Values estimated by a neural network for real and hypothetical materials (not simulated directly)

ML-r²SCAN run on tetragonal HfCuIn₂ (#129), neutral Cu vacancy defect (Vac_Cu), under copper-rich conditions finished: energy of formation = 0.5 eV
ML-HSE06 on a learned potential's paths run on monoclinic Y₂Si₂O₇ (yttrium pyrosilicate) (#14), Y vacancy migration, ion charge: 3, path: the easiest finished: migration barrier Em = 1.6 eV